Surrogate-model predictions

ML-predicted r2SCAN+rVV10 run on Pnma Ru2Si(010)/Pnma Ca3SiO(001) (remark: this method failed a lab check: work of separation) finished: work of separation = 1.77 J/m²